Machine-learning estimates, not calculations

cubic HfN(100)/orthorhombic W₂C(111)
functional: ML-estimated r2SCAN+rVV10
interfacial work of separation: 3.38 J m-2

L12 VIr₃(111)/hexagonal Pt₂Si₃(0001)
functional: ML-estimated r2SCAN+rVV10
interfacial work of separation: 3.63 J m-2

cubic HfC(100)/hexagonal Tc(101̄1)
functional: ML-estimated r2SCAN+rVV10
interfacial work of separation: 3.82 J m-2

hcp Os(0001)/hexagonal Pm(0001)
functional: ML-estimated r2SCAN+rVV10
interfacial work of separation: 3.91 J m-2